Surrogate-model predictions

compound	symmetry	system	theory	remark	result
quartz (silicon(IV) oxide)	P3$_{2}$21	gallium dopant on an oxygen site next to potassium in an interstitial position	ML-estimated HSE06	shallow levels aren't counted	transition level above valence band (+3/+2) 1.37 eV
4H-carborundum	-	silver dopant on a carbon site next to a chlorine dopant on a carbon site	ML-predicted HSE06	shallow levels aren't counted	transition level above valence band (0/-1) 2.71 eV
zircon (ZrSiO$_{4}$)	-	silicon vacancy defect next to carbon in an interstitial position	ML-estimated HSE06	shallow levels aren't counted	transition level above valence band (+2/0) 2.55 eV
ordered Hf$_{0.5}$Zr$_{0.5}$O$_{2}$	Pc	cadmium dopant on a zirconium site next to an iron dopant on a hafnium site, ordered alloy structure	estimated HSE06	shallow levels aren't counted	transition level above valence band (+2/+1) 0.35 eV
c-boron nitride	-	barium dopant on a boron site next to a sodium dopant on a boron site	ML-estimated HSE06	shallow levels aren't counted	transition level above valence band (-2/-3) 3.92 eV
3C-gallium monophosphide	-	titanium dopant on a gallium site next to potassium in an interstitial position	estimated HSE06	shallow levels aren't counted	transition level above valence band (+1/0) 1.45 eV
baddeleyite (zirconium(IV) oxide)	-	barium dopant on a zirconium site next to a silicon dopant on a zirconium site	surrogate HSE06	shallow levels aren't counted	transition level above valence band (0/-2) 1.89 eV
monoclinic HfO2	P21/c	I on O's site next to interstitial H	ML-HSE06	shallow levels aren't counted	transition level above valence band (+8/+6) 0.13 eV
zinc blende indium monophosphide	F$\bar{4}$3m	fluorine dopant on a phosphorus site next to chromium in an interstitial position	surrogate HSE06	shallow levels aren't counted	transition level above valence band (+1/0) 0.94 eV
β-Si3N4	P63/m	Fe on Si's site next to interstitial Li	ML-predicted HSE06	shallow levels aren't counted	transition level above valence band (0/-1) 2.91 eV
sapphire (aluminum(III) oxide)	-	iron dopant on an aluminum site next to nitrogen in an interstitial position	ML-HSE06	shallow levels aren't counted	transition level above valence band (-1/-2) 5.02 eV
anatase (titanium(IV) oxide)	-	zinc dopant on a titanium site next to an oxygen vacancy defect	estimated HSE06	shallow levels aren't counted	transition level above valence band (+2/0) 1.02 eV
cubic scandium sesquioxide	Ia$\bar{3}$	carbon dopant on an oxygen site next to fluorine in an interstitial position	ML-predicted HSE06	shallow levels aren't counted	transition level above valence band (-1/-3) 4.14 eV
diamond-cubic germanium	Fd$\bar{3}$m	aluminum substitutional next to an indium substitutional	estimated HSE06	shallow levels aren't counted	transition level above valence band (0/-1) 0.15 eV
cubic Y2O3	Ia-3	Ge on Y's site next to Ni on Y's site	ML-predicted HSE06	shallow levels aren't counted	transition level above valence band (+2/+1) 0.8 eV
C	Fd-3m	Sn on C's site next to interstitial K	estimated HSE06	shallow levels aren't counted	transition level above valence band (+1/-1) 5.12 eV